Machine-learning estimates, not calculations

[surrogate r2SCAN+rVV10] LiF(001) covered by La(001) (remark: this method failed a lab check: a work of adhesion's change between two substrates): W_sep = 0.3 J/m2
[surrogate r2SCAN+rVV10] Si2N2O(010) [Cmc21] with a HfB2(10-11) [P6/mmm] overlayer (remark: this method failed a lab check: work of separation): W_sep = 2.4 J/m2
[surrogate r2SCAN+rVV10] CuSe2(010) [Pnnm] with a Nb2C(201) [Pnma] overlayer: W_sep = 3.2 J/m2
[surrogate r2SCAN+rVV10] Im-3m Nb(100) on P213 RhSi(100): W_sep = 4.1 J/m2
[surrogate r2SCAN+rVV10] Cmcm ScSi(111) on P42/n Nb3Si(100): W_sep = 3 J/m2
[surrogate r2SCAN+rVV10] Pnma BiCuS2(001) on Pnnm RuSb2(010): W_sep = 0.5 J/m2
[surrogate r2SCAN+rVV10] P6/mmm YSi2(10-10) on I-42m V3S(100): W_sep = 3 J/m2
[surrogate r2SCAN+rVV10] F-43m AlAs(100) on P-3m1 TiS2(0001): W_sep = 0.7 J/m2